Sr2In3ZnAl4 in P-4m2 was studied in ML-r2SCAN, where its estimated band gap equals 0.00 eV.
Within ML-r2SCAN, crystalline MoC on amorphous ZrO2 with 2 O/nm² between them (remark: a learned potential made the glass) is found to have a unrelaxed work of separation of 3.08 J/m².
Within ML-r2SCAN+rVV10, the cesium silver magnesium fluoride CsAg5Mg6F18 in No. 63 is found to have a shear modulus of 33.3 GPa.
an InMn/amorphous alumina gate stack was studied in ML-r2SCAN (remark: a learned potential made the glass), where its unrelaxed work of separation equals 0.34 J/m².
Ba4HfN4 in P-1 was studied in ML-r2SCAN, without spin-orbit coupling, over all directions, where its mean electron mass equals 0.74 electron masses.
Within ML-r2SCAN+rVV10, the (11-3) facet of Pt-Bi compound Pt3Bi4 in No. 12 is found to have a work function of 4.27 eV.
Fd-3m HfW2(111) on F-43m CdS(110) was studied in ML-r2SCAN+rVV10 (remark: this method failed a lab check), where its work of separation equals 2.80 J/m².
Within ML-r2SCAN with HSE06 band edges, a Tb-for-Ag substitution in InAgTe2 in Pna21 (at the chemical potential limit most favorable to the defect) (remark: further charges may be stable) is found to have a formation energy with Fermi level in mid gap of 1.79 eV.
Within ML-r2SCAN, a neutral Ir vacancy in Mn10Ge9Ir5 in Imm2 (Ir-rich) is found to have a defect formation energy of 0.98 eV.
Within ML-r2SCAN+rVV10, In(NH3)(NH2)Cl2 in No. 39 is found to have an energy of formation of -0.72 eV per atom.
Within ML-HSE06, cesium dimolybdate (Cs2Mo2O7) in No. 2 is found to have an estimated band gap of 5.42 eV.
β-Sc2O3/β-Al0.5Ga1.5O3 on β-Ga2O3(001) was studied in an ML model of a dielectric-dependent hybrid+SOC (remark: this method failed a lab check), where its electron barrier from the first layer into the second equals -0.93 eV.
Within ML-LDA, the (001) surface of Y8C4O3 in C2/m is found to have a surface energy of 1.18 J/m².
Within ML-r2SCAN, the Ca-La-Ru compound CaLa2Ru in No. 12 is found to have an energy of formation of -0.18 eV per atom.
Within ML-r2SCAN and r2SCAN+rVV10, the strontium bismuth aluminum telluride Sr2BiAlTe5 in No. 36 is found to have an electronic permittivity of 9.0.
Within ML-HSE06+D3, the silver rhodium sulfide Ag47RhS24 in No. 38 is found to have an estimated band gap of 1.09 eV.
Within ML-r2SCAN, the palladium silver germanide Pd8Ag2Ge in No. 12 is found to have an estimated band gap of 0.00 eV.
Within ML-r2SCAN+rVV10, copper tungsten sulfide (001) on Si2CN4(100) (remark: this method failed a lab check) is found to have a work of separation of 0.29 J/m².
Copper incorporated on the lead sublattice (Cu_Pb) in Pb2NbO2(SeO3)2Cl in No. 4 (in the growth environment that most promotes this defect) was studied in ML-r2SCAN with HSE06 band edges (remark: further charges may be stable), where its formation energy with Fermi level in mid gap equals 1.16 eV.
Mg2AlCo4Cu3Si3 in P-6m2 was studied in ML-r2SCAN, where its resistivity at 300 K equals 19.8 μΩ cm.
Within ML-r2SCAN, Ba2YNpO6 in P21/c is found to have a mean electron mass of 22.7 electron masses.
Ca2MgO3Cl in No. 129 was studied in ML-HSE06, where its estimated band gap equals 1.50 eV.
Within ML-r2SCAN, a neutral N vacancy in ScTi2N2 in Immm (N-rich) is found to have a defect formation energy of 4.68 eV.
Within ML-r2SCAN, Y6Si3Bi2SO20 in P2/c (at 300 K) is found to have an isotopically pure lattice thermal conductivity of 1.64 W/(m K).
hafnium nitride (100)/1L-PbI2 was studied in ML-r2SCAN+rVV10 with HSE06 band edges (remark: this method failed a lab check), where its electron barrier equals 0.51 eV.
the lead tantalum oxide Pb5Ta4O15 in No. 164 was studied in ML-HSE06, where its electronic permittivity equals 5.53.
the Zr-Pt-Sn compound Zr11Pt4Sn9 in No. 65 was studied in ML-r2SCAN, where its energy of formation equals -0.75 eV per atom.
Ni5Ga3 on a silicon(111) substrate was studied in ML-r2SCAN, where its interface energy equals 0.13 J/m².
Within ML-DD-RSH-CAM, a sulfur monovacancy (V_S) in lithium lanthanum aluminum sulfide Li2LaAlS4 in No. 121 (remark: further charges may be stable) is found to have a transition level above valence band (0/-1) of 3.78 eV.
Within ML-r2SCAN, the cesium cobalt nickel germanide CsCoNiGe in No. 119 is found to have a plasma frequency of 2.96 eV.
La2YScO8 in C2 was studied in ML-HSE06, where its estimated band gap equals 5.09 eV.
Within ML-r2SCAN, from the Fermi surface, Co2ZrSi in Fm-3m is found to have a mean plasma frequency of 3.28 eV.